# A fitted model's guesses for known or invented materials

[ML-r²SCAN] Sc3BO6 [Cmc21]: static relative permittivity = 16.3